Surrogate-model predictions

## corundum aluminum oxide (R$\bar{3}$c), Au interstitial migration, 3+ charge state
estimated HSE06 hybrid DFT results
migration barrier: 2.57 eV

## 4H-silicon carbide (P6$_{3}$mc), nearest-neighbor Ag$_{\mathrm{C}}$–Cl$_{\mathrm{C}}$ pair
ML-estimated HSE06 hybrid DFT results
remark: shallow levels aren't counted
(2-/-) double acceptor level above the valence band: 2.95 eV

## α-quartz SiO2 (P3221), C on O's site next to interstitial O
estimated HSE06 hybrid DFT results
binding energy E$_{b}$ (C$_{\mathrm{O}}^{•}$ + O$_{\mathrm{i}}^{×}$ → (C$_{\mathrm{O}}$-O$_{\mathrm{i}}$)$^{•}$, energy released on pairing): 5.59 eV

## monoclinic hafnia (P2$_{1}$/c), N interstitial migration, 3- charge state
ML-HSE06 hybrid DFT results
migration barrier: 2.33 eV